Output of a DFT surrogate for known or invented materials

Calculations on Pd13Te3 (space group Fd-3m) with ML-r2SCAN yield a reflectance at a wavelength of 550 nm of 53.2 %.